Compound  Space group  System  Functional  Remark  Result
amorphous La74Zr15Nb11 oxide  -  -  ML-r²SCAN  a learned potential made the glass  static dielectric constant 25.9
ZrYAsS₅  Pna2₁  -  ML-r²SCAN  -  electronic permittivity by r2SCAN 7.69
ordered In₀.₅Ga₀.₅P  P-4m2  (001) slab  ML-r2SCAN+rVV10  -  ionization potential 5.26 eV
BaRhZn2In  P4/mmm  -  ML-r²SCAN  -  energy of formation -0.43 eV per atom
Mg2Si  Fm-3m  interstitial Rb  an ML model of the study of a defect (r2SCAN, against HSE06's band edges)  further charges may be stable  defect's formation energy in mid-gap, under the growth that favours it 3.49 eV
Mg2SnSiS4I2  P-1  -  ML-r²SCAN  -  shear modulus 10.7 GPa
Y₅SiAu₄  P4/mmm  -  ML-r²SCAN  -  energy of formation -0.85 eV per atom
FeCe₂BaS₅  I4/mcm  (211) slab, from the bulk band edges  ML-r2SCAN+rVV10  -  ionization potential 4.16 eV
tetragonal hafnium oxide (001) with a hexagonal Ta₃AlC₂(0001) overlayer  -  -  ML-r2SCAN+rVV10  this method failed a lab check  work of separation 2.59 J/m²
non-crystalline (Ga₂O₃)₀.₄₀₈(MgO)₀.₄₂₃(WO₃)₀.₁₆₉  -  -  ML-r2SCAN+rVV10  a learned potential made the glass  Young's modulus 96 GPa
ScB2 on c-BN(001)  -  -  ML-r²SCAN  -  interface energy 3.06 J/m²
cubic nickel monoaluminide (110)/tetragonal copper indium diselenide (110)  -  -  ML-r2SCAN+rVV10 with HSE06 band edges  this method failed a lab check  electron barrier -0.23 eV
tetragonal manganese aluminum (001)/cubic germanium(111)  -  -  ML-r2SCAN+rVV10 with HSE06 band edges  this method failed a lab check  electron barrier 0.57 eV
ThAg₂Tl₂Se₄  C2/m  (31-1) slab  ML-r²SCAN  -  surface energy 0.29 J/m²
ordered Tl₂Ge₀.₅Si₀.₅Se₃  P1  -  ML-r2SCAN+rVV10  -  mean electron mass 0.68 electron masses
non-crystalline Au₈Ge₁₄Si₃₃S₄₅ (at.%)  -  -  ML-r2SCAN+D3  a learned potential made the glass  formation energy -0.33 eV/atom
calcium monophosphide (CaP)  P6₃/mmc  -  ML-r²SCAN  -  plasma frequency 2.42 eV
Ga₀.₄₃₇₅Al₀.₅₆₂₅P/Al₀.₃₇₅Ga₀.₆₂₅As₀.₀₆₂₅P₀.₉₃₇₅ heterostructure, coherently strained to (001)-oriented GaP  -  -  ML-HSE06 + SOC  this method failed a lab check  electron barrier from the first layer into the second 0.12 eV
iridium(001) deposited on orthorhombic perovskite-structured sodium tantalate (120)  -  -  ML-r2SCAN+rVV10 with HSE06 band edges  -  electron barrier 0.86 eV
CdAcCsTe₃  Cmcm  (130) slab  ML-r2SCAN+rVV10  -  ionization potential 4.65 eV
In₄Ga₂O₉  P-3c1  -  ML-HSE06  -  estimated band gap 3.13 eV
double perovskite ReBa₂NaO₆  -  -  ML-r2SCAN+rVV10  -  shear modulus 55 GPa
CoCa2PO6  P21/c  (010) surface, from the bulk band edges  ML-HSE06  -  ionization potential 7.52 eV
amorphous Fe69B22Zn9  -  -  ML-r²SCAN  a learned potential made the glass  formation energy 0.03 eV/atom
Ba₄Si₃TiO₁₂  I4mm  Baᵢ migration, ion charge: 2, path: the easiest  ML-HSE06 on a learned potential's paths  -  migration barrier 0.35 eV
GaSbS₃  Pnma  -  ML-r2SCAN+rVV10  without LO-TO splitting  top optical phonon 378 cm⁻¹
rhodium ditelluride/ML lead iodide junction  -  -  ML-r2SCAN+rVV10  -  unrelaxed work of separation 0.21 J/m²
non-crystalline Hf₀.₅₉B₀.₂₂Si₀.₁La₀.₀₉O₀.₇₇N₀.₇₁  -  -  ML-r2SCAN with HSE06's shift  a learned potential made the glass; this method failed a lab check  estimated Tauc gap 3.61 eV
ReNa₂Si₇SO₂₀  Fddd  -  ML-r²SCAN  -  static permittivity 5.80
S in Ru at 850 K  -  -  ML-r²SCAN  -  free energy of segregation to grain boundaries -1.63 eV
non-crystalline Zr₀.₈₅Ba₀.₁₅O₁.₆₆N₀.₁₃  -  -  ML-r²SCAN  a learned potential made the glass  static dielectric constant 22.0
Si₁₈H₁₇FO₂S  P-1  -  ML-r2SCAN+rVV10  -  hole mass 2.81 m_e